According to ML-HSE06 + SOC, Zn0.9375Mg0.0625Te/In0.0625Ga0.9375Sb (substrate: InP(110)) (remark: this method failed a lab check) has a valence band offset Ev(first layer) − Ev(second layer) of -0.90 eV.
According to ML-HSE06 + SOC, In0.25Ga0.75As0.4375P0.5625/In0.25Al0.5625Ga0.1875As0.75P0.25 on GaAs(001) (remark: this method failed a lab check) has a valence band offset Ev(first layer) − Ev(second layer) of 0.12 eV.
At the ML-HSE06 + SOC level, Zn0.625Cd0.375Se/CdSe (substrate: In0.3125Ga0.6875As(001)) (remark: this method failed a lab check) shows a valence band offset Ev(first layer) − Ev(second layer) of -0.13 eV.
At the ML-HSE06 + SOC level, In0.375Ga0.625As/AlAs0.1875Sb0.8125 (substrate: GaP0.25Sb0.75(110)) (remark: this method failed a lab check) shows a valence band offset Ev(first layer) − Ev(second layer) of -0.20 eV.
At the ML-HSE06 + SOC level, In0.5625Ga0.4375As/In0.5625Al0.4375As (substrate: GaAs(001)) (remark: this method failed a lab check) shows a valence band offset Ev(first layer) − Ev(second layer) of 0.24 eV.
According to ML-HSE06 + SOC, Al0.875Ga0.125As/InP (substrate: InP(001)) (remark: this method failed a lab check) has a valence band offset Ev(first layer) − Ev(second layer) of 0.15 eV.
At the ML-HSE06 + SOC level, In0.625Al0.375As0.5625P0.4375/GaAs0.875Sb0.125 (substrate: InP(001)) (remark: this method failed a lab check) shows a valence band offset Ev(first layer) − Ev(second layer) of -0.60 eV.
According to ML-HSE06 + SOC, Hg0.3125Zn0.6875Se0.375Te0.625/In0.4375Al0.5Ga0.0625As0.375P0.625 on ZnTe(001) (remark: this method failed a lab check) has a valence band offset Ev(first layer) − Ev(second layer) of 0.17 eV.
At the ML-HSE06 + SOC level, In0.3125Ga0.6875As/AlSb on InP(001) (remark: this method failed a lab check) shows a valence band offset Ev(first layer) − Ev(second layer) of -0.35 eV.
At the ML-HSE06 + SOC level, Si0.1875Ge0.8125/Si0.96875Sn0.03125 (substrate: Si0.25Ge0.75(001)) (remark: this method failed a lab check) shows a valence band offset Ev(first layer) − Ev(second layer) of 0.42 eV.
According to ML-HSE06 + SOC, MgS0.25Se0.625Te0.125/GaAs0.375Sb0.625 on InP(001) (remark: this method failed a lab check) has a valence band offset Ev(first layer) − Ev(second layer) of -1.95 eV.
At the ML-HSE06 + SOC level, In0.625Ga0.375As/In0.5625Ga0.4375As (substrate: In0.625Al0.375As0.4375P0.5625(001)) (remark: this method failed a lab check) shows a valence band offset Ev(first layer) − Ev(second layer) of 0.03 eV.
At the ML-HSE06 + SOC level, In0.125Al0.6875Ga0.1875N/In0.25Al0.125Ga0.625N (substrate: ZnO(0001)) (remark: this method failed a lab check) shows a valence band offset Ev(first layer) − Ev(second layer) of -0.43 eV.
According to ML-HSE06 + SOC, GaAs0.75Sb0.25/In0.1875Al0.0625Ga0.75P (substrate: GaAs(001)) (remark: this method failed a lab check) has a valence band offset Ev(first layer) − Ev(second layer) of 0.78 eV.
At the ML-HSE06 + SOC level, In0.625Ga0.375P0.75Sb0.25/In0.6875Al0.3125As (substrate: InAs0.1875P0.8125(001)) (remark: this method failed a lab check) shows a valence band offset Ev(first layer) − Ev(second layer) of 0.19 eV.
At the ML-HSE06 + SOC level, Al0.125Ga0.875Sb/Al0.625Ga0.375Sb on CdS0.6875Se0.3125(110) (remark: this method failed a lab check) shows a valence band offset Ev(first layer) − Ev(second layer) of 0.21 eV.
At the ML-HSE06 + SOC level, In0.5Al0.1875Ga0.3125As/In0.4375Al0.5625As0.9375Sb0.0625 (substrate: GaAs(001)) (remark: this method failed a lab check) shows a valence band offset Ev(first layer) − Ev(second layer) of 0.07 eV.
According to ML-HSE06 + SOC, Si0.5Ge0.5/Si0.5625Ge0.4375 (substrate: Ge(001)) (remark: this method failed a lab check) has a valence band offset Ev(first layer) − Ev(second layer) of 0.03 eV.
At the ML-HSE06 + SOC level, Ge0.9375Sn0.0625/Si0.5Ge0.4375Sn0.0625 on GaAs0.875P0.125(110) (remark: this method failed a lab check) shows a valence band offset Ev(first layer) − Ev(second layer) of 0.47 eV.
According to ML-HSE06 + SOC, AlAs0.75Sb0.25/In0.875Al0.125Sb (substrate: Al0.0625Ga0.9375Sb(001)) (remark: this method failed a lab check) has a valence band offset Ev(first layer) − Ev(second layer) of -0.84 eV.
According to ML-HSE06 + SOC, In0.3125Ga0.6875P/Cd0.375Mg0.625S (substrate: AlAs0.875Sb0.125(001)) (remark: this method failed a lab check) has a valence band offset Ev(first layer) − Ev(second layer) of 1.65 eV.
According to ML-HSE06 + SOC, AlP0.8125Sb0.1875/GaAs0.3125P0.6875 (substrate: GaSb(110)) (remark: this method failed a lab check) has a valence band offset Ev(first layer) − Ev(second layer) of -0.26 eV.
At the ML-HSE06 + SOC level, Si0.15625Ge0.84375/In0.0625Al0.25Ga0.6875As (substrate: Ge(110)) (remark: this method failed a lab check) shows a valence band offset Ev(first layer) − Ev(second layer) of 0.61 eV.
According to ML-HSE06 + SOC, InP/Hg0.1875Mg0.8125S0.75Te0.25 (substrate: GaP0.25Sb0.75(110)) (remark: this method failed a lab check) has a valence band offset Ev(first layer) − Ev(second layer) of 0.59 eV.